A fitted model's guesses for real and hypothetical materials (not first-principles results):

Crystal  Space group  Method  Remark  Highest phonon wavenumber at q = 0 (without LO–TO splitting) [cm⁻¹]
La6Ti4Te3S6  Pc  ML-r2SCAN meta-GGA  without LO-TO splitting  336
AgCu$_{2}$AsTe$_{4}$  I-42m, tetragonal  ML-r2SCAN+rVV10  without LO-TO splitting  200
NaPdGaO4  Imma  ML-r2SCAN meta-GGA  without LO-TO splitting  646
Mn$_{2}$HfSe$_{4}$  Cmmm, orthorhombic  ML-r2SCAN+rVV10  without LO-TO splitting  233
Hf$_{2}$N  P-31m, trigonal  ML-r2SCAN meta-GGA  without LO-TO splitting  539
Ca$_{2}$GeO$_{4}$  P2$_{1}$/c, monoclinic  ML-r2SCAN meta-GGA  without LO-TO splitting  812
Ru2O3F3  R-3  ML-r2SCAN meta-GGA  without LO-TO splitting  770
BaThTe3  Pnma  ML-HSEsol  without LO-TO splitting  160
LiBiF$_{4}$  P2$_{1}$/c, monoclinic  ML-PBEsol+U  without LO-TO splitting  485
NiZnPtO4  Imma  ML-r2SCAN meta-GGA  without LO-TO splitting  649
CuMnPO$_{4}$  Cmcm, orthorhombic  ML-r2SCAN+U  without LO-TO splitting  1053
BaRuF$_{6}$  P-1, triclinic  ML-r2SCAN meta-GGA  without LO-TO splitting  614